Formula  Theory  Remark  Contact angle [degrees]
Ti(0001) on W-ended WC(0001) (tungsten carbide structure)  ML-r2SCAN+rVV10  this method failed a lab check  3
interface between Ta(110) and SrMoO3(110)  ML-r2SCAN+rVV10  this method failed a lab check  84
interface between In(101) and YSi(111)  ML-r2SCAN+rVV10  this method failed a lab check  0
interface between Cu(111) and Zr-ended SrZrO3(010)  ML-r2SCAN+rVV10  this method failed a lab check  112